{"formula": "TlThVTe5", "sg": "Pmma", "xc": "ML-r2SCAN meta-GGA", "plasma frequency [eV]": 2.59}
{"formula": "monoclinic Be3Te4", "sg": "#12", "xc": "ML-r²SCAN+rVV10, from the Fermi surface", "directionally averaged Drude plasma energy [eV]": 2.48}
{"formula": "monoclinic Bi3Te8Y4", "sg": "#12", "xc": "ML-r²SCAN+rVV10", "plasma frequency [eV]": 2.78}
{"formula": "BaSr2CaZn8", "sg": "Cmme", "xc": "ML-r2SCAN meta-GGA", "plasma frequency [eV]": 3.79}
{"formula": "monoclinic AsAu16CuThZn2", "sg": "#11", "xc": "ML-r2SCAN meta-GGA", "plasma frequency [eV]": 4.22}
{"formula": "Fe3Pt13", "sg": "P-6m2", "xc": "ML-r²SCAN, from the Fermi surface", "directionally averaged Drude plasma energy [eV]": 4.65}
{"formula": "CaAg2Ga2", "sg": "P21/m", "xc": "ML-r2SCAN meta-GGA", "plasma frequency [eV]": 5.19}
{"formula": "La2Pd6As3", "sg": "P-62m", "xc": "ML-r2SCAN meta-GGA", "plasma frequency [eV]": 2.49}
{"formula": "cubic CoInPdSc", "sg": "#229", "xc": "ML-r2SCAN meta-GGA", "plasma frequency [eV]": 3.93}
{"formula": "rhombohedral Al2In3", "sg": "#166", "xc": "ML-r2SCAN meta-GGA", "plasma frequency [eV]": 9.45}
{"formula": "hexagonal B2La3Pd12Zn12", "sg": "#175", "xc": "ML-r2SCAN meta-GGA", "plasma frequency [eV]": 3.12}
{"formula": "orthorhombic As4Ca3Pd4", "sg": "#71", "xc": "ML-r2SCAN meta-GGA", "plasma frequency [eV]": 3.39}
{"formula": "Ba3Co6Sb2As5P3", "sg": "I4mm", "xc": "ML-r²SCAN, from the Fermi surface", "directionally averaged Drude plasma energy [eV]": 3.49}
{"formula": "tetragonal Hf4PtSi5", "sg": "#83", "xc": "ML-r2SCAN meta-GGA", "plasma frequency [eV]": 2.99}
{"formula": "trigonal Al2InLa4S3Y2", "sg": "#156", "xc": "ML-r²SCAN, from the Fermi surface", "directionally averaged Drude plasma energy [eV]": 2.27}
{"formula": "Co7Ge2", "sg": "Cmcm", "xc": "ML-r2SCAN meta-GGA", "plasma frequency [eV]": 4.54}
{"formula": "tetragonal NiRh16Te2TiZn12", "sg": "#123", "xc": "ML-r2SCAN meta-GGA", "plasma frequency [eV]": 3.28}
{"formula": "rhombohedral Au9Ca6Ge2Pd3W2", "sg": "#148", "xc": "ML-r2SCAN meta-GGA", "plasma frequency [eV]": 2.43}
{"formula": "trigonal Bi3Se2Te", "sg": "#164", "xc": "ML-r²SCAN+rVV10", "plasma frequency [eV]": 0.39}
{"formula": "trigonal Ag2Al6Ga5Zn7", "sg": "#150", "xc": "ML-r²SCAN, from the Fermi surface", "directionally averaged Drude plasma energy [eV]": 6.66}
{"formula": "monoclinic FeGa3Sr2", "sg": "#8", "xc": "ML-r2SCAN meta-GGA", "plasma frequency [eV]": 1.99}
{"formula": "tetragonal AsGeRu2Sr", "sg": "#107", "xc": "ML-r2SCAN meta-GGA", "plasma frequency [eV]": 3.63}
{"formula": "cubic CaCd6", "sg": "#221", "xc": "ML-r2SCAN meta-GGA", "plasma frequency [eV]": 5.66}
{"formula": "CoV2Te6", "sg": "C2/m", "xc": "ML-r²SCAN+rVV10", "plasma frequency [eV]": 1.97}
{"formula": "tetragonal In9N6Sb", "sg": "#127", "xc": "ML-r²SCAN+rVV10", "plasma frequency [eV]": 2.74}
{"formula": "tetragonal Rh2Se3SiTh", "sg": "#139", "xc": "ML-r2SCAN meta-GGA", "plasma frequency [eV]": 2.64}
{"formula": "tetragonal CuGa2Sc3", "sg": "#123", "xc": "ML-r2SCAN meta-GGA", "plasma frequency [eV]": 3.45}
{"formula": "La3P2", "sg": "Pc", "xc": "ML-r²SCAN+rVV10", "plasma frequency [eV]": 1.31}
{"formula": "tetragonal Ca2Ga7Ti", "sg": "#115", "xc": "ML-r2SCAN meta-GGA", "plasma frequency [eV]": 3.66}
{"formula": "rhombohedral Cu2MgZn2", "sg": "#166", "xc": "ML-r2SCAN meta-GGA", "plasma frequency [eV]": 7.97}
{"formula": "tetragonal NiZn3", "sg": "#139", "xc": "ML-r2SCAN meta-GGA", "plasma frequency [eV]": 6.84}
{"formula": "monoclinic P6Sb4Se6Sn3Y12", "sg": "#12", "xc": "ML-r²SCAN+rVV10", "plasma frequency [eV]": 2.03}